A fitted model's guesses:

[ML-r2SCAN+rVV10] CaAgLaTe3 [P21/m]: estimated least direct gap slope with log volume = 1.77 eV
[ML-r2SCAN+rVV10] C4H6CuN6Rb2O4 [P2/c]: estimated least direct gap slope with log volume = 0.32 eV
[ML-DFT (r2SCAN)] K₃CaB₅O₁₀ [P1̄, #2]: estimated least direct gap slope with log volume = -4.40 eV
[ML-DFT (r2SCAN)] MgTaRuGa [F4̄3m, #216]: estimated least direct gap slope with log volume = -1.34 eV
[ML-r2SCAN+U] Ba₃SrTe₂O₉ [P3̄m1, #164]: estimated least direct gap slope with log volume = 1.12 eV
[ML-r2SCAN+rVV10] Y3PSe3 [P63/m]: estimated least direct gap slope with log volume = 2.83 eV
[ML-DFT (r2SCAN)] Gd₃Sc₂In₃Bi₂O₁₅ [P2/c, #13]: estimated least direct gap slope with log volume = -0.16 eV
[ML-DFT (r2SCAN)] Li₂MnNb₃O₉ [P6₃/m, #176]: estimated least direct gap slope with log volume = 2.13 eV
[ML-DFT (r2SCAN)] YBi(SbO₄)₂ [I4̄m2, #119]: estimated least direct gap slope with log volume = -0.85 eV
[ML-DFT (r2SCAN)] Ga5Si5Ge5As2P3 [R3m]: estimated least direct gap slope with log volume = -0.21 eV
[ML-DFT (r2SCAN)] Bi2TeS2 [R3m]: estimated least direct gap slope with log volume = 3.17 eV
[ML-r2SCAN+U] CuMnS₄O₁₀ [P4₂/nbc, #133]: estimated least direct gap slope with log volume = -0.24 eV
[ML-DFT (r2SCAN)] ordered Be₃Zn₂Sn₅As₇.₅P₂.₅ [C2, #5]: estimated least direct gap slope with log volume = -3.17 eV
[ML-DFT (r2SCAN)] MgN [C2/m, #12]: estimated least direct gap slope with log volume = -1.33 eV
[ML-r2SCAN+rVV10] NaN₇ [Pbcm, #57]: estimated least direct gap slope with log volume = 0.60 eV
[ML-DFT (r2SCAN)] Ba₃Na₃MgAl₄InS₁₃ [P2₁, #4]: estimated least direct gap slope with log volume = -2.00 eV
[ML-r2SCAN+U] YBO₃ [Pnma, #62]: estimated least direct gap slope with log volume = -3.30 eV
[ML-r2SCAN+rVV10] BaAl₂Te₄ [Cccm, #66]: estimated least direct gap slope with log volume = 1.18 eV
[ML-DFT (r2SCAN)] Ba₅As₂O₁₀ [Cmc2₁, #36]: estimated least direct gap slope with log volume = -2.04 eV
[ML-DFT (r2SCAN)] SrMg2TeO6 [R3]: estimated least direct gap slope with log volume = -5.27 eV
[ML-r2SCAN+rVV10] BaMg₄Ag₂GeTe₇S₃ [P1̄, #2]: estimated least direct gap slope with log volume = 1.10 eV
[ML-DFT (r2SCAN)] Pr₂Si₃O₃N₄ [P4̄2₁m, #113] (remark: 4f levels left out): estimated least direct gap slope with log volume = -1.21 eV
[ML-DFT (r2SCAN)] Na2B2Se5 [C2/c]: estimated least direct gap slope with log volume = 0.34 eV
[ML-r2SCAN+U] ZrReO₄ [P2/c, #13]: estimated least direct gap slope with log volume = 0.44 eV
[ML-DFT (r2SCAN)] Cu₃In₃Ta₂S₈ [C2, #5]: estimated least direct gap slope with log volume = 2.08 eV
[ML-DFT (r2SCAN)] Sr₄PtO₆ [R3̄c, #167]: estimated least direct gap slope with log volume = -1.21 eV
[ML-r2SCAN+U] Ni₄Cr₄O₁₇(O₂) [Pbam, #55]: estimated least direct gap slope with log volume = 0.71 eV
[ML-r2SCAN+rVV10] C14H14O2N2 [P-1]: estimated least direct gap slope with log volume = 1.32 eV
[ML-DFT (r2SCAN)] Ba₂HoNbO₆ [Fm3̄m, #225] (remark: 4f levels left out): estimated least direct gap slope with log volume = -2.69 eV
[ML-r2SCAN+rVV10] C₁₄H₄₂ZnRh₄O₁₆ [C2, #5]: estimated least direct gap slope with log volume = -0.09 eV